Task: estimate the ML model of a learned potential result for non-crystalline SiMgON (33.2 at.% Si, 4.5 at.% Mg, 44.8 at.% O and 17.4 at.% N).
Answer: density 2.6 g/cm3

Q: What does an ML model of a learned potential give for amorphous Se56Sc27Al17 oxynitride with 21% N?
A: The density is 3.9 g/cm3.

Task: estimate the ML model of a learned potential result for amorphous Ge18Sb11Si16Se44S11.
Answer: density 3.9 g/cm3

Task: estimate the ML model of a learned potential result for non-crystalline SiScON (31.3 at.% Si, 7.3 at.% Sc, 36.8 at.% O and 24.5 at.% N).
Answer: density 2.8 g/cm3